These notes report only estimates from a machine-learned model of what the named methods would give, not calculations or measurements. Some random noise has been added.

Density functional theory with ML-r2SCAN puts the relaxed work of adhesion for the Ni(111)-on-bixbyite-type Y2O3(110) interface carrying 8.8 Mg atoms per square nanometre (remark: not checked against measurements) at 1.14 J/m².
For reference, the ML-r2SCAN dopant segregation energy for the Zr interstitial at the interface of Nb (bcc) on Si(110) (remark: an idealized interface) is -2.6 eV.
The ML-r2SCAN number for the segregation energy (final minus initial energy as the dopant leaves the semiconductor interior for the best interface site) of TiB2 (AlB2 type) on Si(111) with substitutional As at the interface (remark: an idealized interface) is -0.66 eV.
In this work, the pairwise binding energy for a single Bi atom replacing O next to the Ca_Si substitutional defect in SiO2 (remark: all defects neutral) at the ML-HSE06 level is 6.69 eV.
For reference, the ML-HSE06 binding energy (energy released when two neutral defects form a neutral pair) for monolayer WS2 containing an extra Cu atom on the monolayer and the Te_S substitutional defect as nearest neighbours is about 0.3 eV.
Property: solute segregation energy (energy with the dopant at its preferred interface site less that with it in the semiconductor); system: C on the Si sublattice at the buried interface of IrSn2-covered Si(110) (remark: an idealized interface); ML-r2SCAN value: about -1.3 eV.
Applied to an extra Cr atom between lattice sites directly beside Ge substituting for Si in silicon, ML-HSE06 gives the pair stabilization energy (energy saved by combining two neutral defects into a neutral complex) as 0.03 eV.
If ML-HSE06 is used for α-Al2O3 containing C at a site normally held by O and Cl on the O sublattice as nearest neighbours, the resulting pair binding energy (energy of the isolated neutral defects minus that of the neutral pair) is about 4.7 eV.
Entry for In occupying one Si site at the buried interface of CuAl-covered Si(001) (remark: an idealized interface): ML-r2SCAN interface segregation energy (lowest-energy interface site minus semiconductor bulk site) = -1.5 eV.
[ML-HSE06] The association energy (energy released on pairing, with all species neutral) for the nearest-neighbour configuration of Pd at an interstitial site and the Zr interstitial in bulk 2H-WSe2 is 1.1 eV.
Modelling a complex of a single Ag interstitial and the Re_Si substitutional defect at nearest-neighbour separation in Si with ML-HSE06, one finds that the binding energy (energy released when two neutral defects form a neutral pair) is 3.0 eV.
The ML-HSE06 prediction for the defect binding energy (pair and separate parts all uncharged, positive means bound) of Cl on the O sublattice directly beside the vanadium-on-Sc substitution in Sc2O3 (Ia-3) is -0.1 eV.
At the ML-HSE06 level, the pair binding strength (energy by which the neutral pair lies below its separate neutral constituents) for germanium with the W_Ge substitutional defect sitting right next to the O interstitial is 1.5 eV.
ML-HSE06 puts the pairing energy (isolated neutral defects minus neutral pair, positive if bound) for the nearest-neighbour configuration of H on the Sb sublattice and S at an interstitial site in zinc-blende GaSb at 2.9 eV.
ML-HSE06 predicts the binding energy (cost of moving the two defects far apart, all species neutral) for Cd at a site normally held by Ge next to interstitial Cu in SiGe (F-43m) to be 1.62 eV.
With the ML-r2SCAN functional, the segregation energy (best interface site versus semiconductor bulk, negative values favour pile-up) for Te on the Si sublattice at the interface of Si(111) with an overlayer of NiGa (remark: an idealized interface) works out to -1.7 eV.
Density functional theory with ML-HSE06 puts the pairing energy (isolated neutral defects minus neutral pair, positive if bound) for the nearest-neighbour configuration of Bi occupying one O site and S occupying one O site in GeO2 (P42/mnm) at 0.2 eV.
The value we adopt for the ML-r2SCAN+rVV10 work of separation (relaxed separated slabs minus the joined interface, per unit area, with the impurity on its preferred side) of Au(111) on rock salt-type KCl(001) with 2.6e14 H atoms per square centimetre where the two meet (remark: this method failed a lab check: a work of adhesion's change between two substrates) is 0.5 J/m2.
